Values estimated by a neural network (not calculations).

1. Zn2Cu[B(OH)4]2(OH)4 [P-1]: ML-r2SCAN meta-GGA longitudinal sound velocity 5.20 km s⁻¹
2. AgP2Se6Y [P-31c]: ML-r²SCAN+rVV10 longitudinal sound velocity 3.01 km s⁻¹
3. TaAl8ZnFeRh5 [Cmmm]: ML-r2SCAN meta-GGA longitudinal sound velocity 6.21 km s⁻¹
4. Fe7Zn2 [P2/c]: ML-r2SCAN meta-GGA longitudinal sound velocity 5.26 km s⁻¹
5. Pt5Y3 [Cmmm]: ML-r2SCAN meta-GGA longitudinal sound velocity 3.86 km s⁻¹
6. Ba4Cu2ZnAl [R-3m]: ML-r2SCAN meta-GGA longitudinal sound velocity 2.45 km s⁻¹
7. Fe3Ge4La2Mn [P-4m2]: ML-r2SCAN meta-GGA longitudinal sound velocity 4.83 km s⁻¹
8. CaCr2Mg3O12Sr2 [P21/c]: ML-r2SCAN meta-GGA longitudinal sound velocity 7.17 km s⁻¹
9. BiGeSi [P-42m]: ML-r2SCAN meta-GGA longitudinal sound velocity 3.64 km s⁻¹
10. Co3W [Fm-3m]: ML-r2SCAN meta-GGA longitudinal sound velocity 5.72 km s⁻¹
11. Bi7Mn2Zr3 [Pmma]: ML-r²SCAN+rVV10 longitudinal sound velocity 3.26 km s⁻¹
12. Al3SiY3 [Imm2]: ML-r2SCAN meta-GGA longitudinal sound velocity 6.15 km s⁻¹
13. Nd4PtS7 [C2/m]: ML-r2SCAN meta-GGA longitudinal sound velocity 4.44 km s⁻¹
14. Ga4Hf9 [P-43m]: ML-r2SCAN meta-GGA longitudinal sound velocity 3.99 km s⁻¹
15. LiMgO6Pt2 [Cmmm]: ML-r2SCAN meta-GGA longitudinal sound velocity 5.48 km s⁻¹
16. Ca2Y4CoNiO10 [P-1]: ML-r²SCAN+U longitudinal sound velocity 6.66 km s⁻¹